Estimated by a model fitted to DFT

Calculations on the interstitial I atom, q = 0 in diamond with surrogate HSE06 yield an activation energy for migration of 5.62 eV.

With ML-HSE06, we obtain for the H interstitial and the Ga_P substitutional defect on neighbouring sites in zinc-blende InP [F-43m] a binding energy evaluated at the valence band's top of 0.18 eV.